Neural-network predictions for known or invented materials (not calculations)

monoclinic As4Ga4HgS (#8), calculated at 300 K by ML-r2SCAN+rVV10 → isotopically pure κph 4.2 W/mK
monoclinic AgCaLaTe3 (#11) by ML-r2SCAN+rVV10 → directionally averaged lattice thermal conductivity κl at 300 K for a monoisotopic composition (Peierls–Boltzmann equation, r2SCAN) 1.28 W/mK